Within ML-DFT-r2SCAN, ZnH2S2O8 (No. 14) is found to have a me* of 0.55 m_0.

Within ML-r2SCAN+U, SrCrTeO6 (P312) is found to have an effective hole mass of 7.7 m_0.

CaInBi2Se2S2 (No. 65) was studied in ML-r2SCAN+rVV10, where its plasma energy equals 3.87 eV.

Within ML-r2SCAN+rVV10, monolayer ZrS3 on AuIn2(111) is found to have a rigid work of separation of 0.45 J m-2.

the ZnBe4S5 (001) surface (No. 4) was studied in ML-DFT-r2SCAN, where its surface formation energy equals 0.62 J m-2.

a rock-salt LiI(110)/monoclinic BiO2(111) junction was studied in ML-r2SCAN+rVV10 (remark: this method failed a lab check), where its W_sep equals 0.95 J m-2.

Within ML-r2SCAN+rVV10 with HSE06 band edges, CoSi2(111)/monolayer PdS2 (remark: this method failed a lab check) is found to have an electron barrier height of 0.76 eV.

Within ML-DFT-r2SCAN, NaHAs2O6 (C2/c) is found to have a me* of 0.52 m_0.

Within ML-r2SCAN with HSE06's shift, amorphous Ge22Si6Se40S32 (remark: a learned potential made the glass; this method failed a lab check) is found to have a predicted Tauc optical gap of 1.92 eV.

amorphous indium-germanium-selenium (21 at.% In, 19 at.% Ge and 60 at.% Se) was studied in ML-r2SCAN+rVV10 (remark: a learned potential made the glass), where its per-atom formation energy equals -0.39 eV/atom.

FrInGe2O6 (No. 15) was studied in ML-DFT-HSE06, where its predicted electronic band gap equals 4.08 eV.

A neutral N vacancy in Hf9C2N4 (No. 165) (N-rich regime) was studied in ML-DFT-r2SCAN, where its formation enthalpy equals 3.68 eV.

Within ML-DFT-r2SCAN, TlYP2S6 (No. 4) is found to have an effective hole mass of 1.43 m_0.

Within an ML model of the study of a defect (r2SCAN, against HSE06's band edges), a Cu interstitial in PbZnP2O7 (No. 14) (remark: further charges may be stable) is found to have a defect formation energy at mid-gap under the most favorable growth conditions of 1.79 eV.

Y5Sn3 on a 3C-SiC(110) substrate was studied in ML-r2SCAN with HSE06 band edges (remark: this method failed a lab check), where its electron barrier height equals 0.57 eV.

CsCu2S2 (No. 139) was studied in ML-DFT-r2SCAN, where its resistivity ρ at 300 K equals 48 μΩ-cm.